Estimates, from a fitted model

The ML-estimated band gap characteristic of I5Li2 is 1.80 eV.

The ML-estimated Poisson's ratio characteristic of AuEuYb is 0.28.

The ML-estimated static dielectric constant ε(0) characteristic of Hf3TiO8 is 20.4.

The ML-estimated static dielectric constant ε(0) characteristic of O4Pt2Si is 6.8.

The ML-estimated band gap characteristic of H2Nd2O3Sn is 2.36 eV.

The ML-estimated band gap characteristic of Lu0.35Pr0.65VO4 is 3.36 eV.

The ML-estimated band gap characteristic of Lu0.3Y0.7TaO4 is 4.85 eV.

The ML-estimated band gap characteristic of Ge3P3Rh is 0.94 eV.

The ML-estimated direct gap characteristic of H0.92K0.08BS2 is 2.7 eV.

The ML-estimated formation enthalpy per atom characteristic of KEu3O4 (Pnma) is -3.09 eV/atom.

The ML-estimated band gap characteristic of RbZrCuTe0.2S2.8 is 1.64 eV.

The ML-estimated bulk modulus characteristic of BrCrTe is 16 gigapascals.

The ML-estimated longitudinal sound velocity characteristic of Pd0.2Ag0.8 (Fm-3m) is 4.24 mm/μs.

The ML-estimated Debye temperature Θ_D characteristic of Li5Pt3 is 293 K.

The ML-estimated fusion temperature characteristic of Cu2I3Li is 715 K.

The ML-estimated band gap characteristic of Ru0.92Ge0.08S1.9 is 1.16 eV.